{"compound": "monoclinic Y₂MnPdO₆", "space_group": "P2₁/c", "method": "ML-hybrid DFT (HSE06)", "clamped-ion dielectric permittivity ε(∞)": 6.40}